Estimates, from a fitted model

Columns: ML-estimated band gap [electronvolts]; ML-estimated heat conductivity [W/mK]; ML-estimated Debye temperature [K]; ML-estimated volume per atom [Å³ per atom]; ML-estimated highest phonon frequency [cm-1]
NaCuS2 is 1.34, 1.55, 276, 19.4, 390
RbSbP₂S₆ is 2.85, 0.91, 196, 25, 567
NaNdGa₃.₉₂Al₀.₀₈Se₈ is 2.48, 0.76, 216, 25, 325
P₃Se₈ is 2.12, 2.27, 163, 27, 456
Tm₀.₂₆Lu₀.₇₄VO₄ is 3.66, 6.2, 409, 12.9, 907
Si₀.₈Sb₀.₂ is 0.72, 12.9, 376, 22, 496
P4/nbm Cs₃NaSn₃S₈ is 2.86, 0.62, 166, 31, 394
Bi0.2Ba1.8MgTeO6 is 3.35, 3.04, 436, 13.6, 744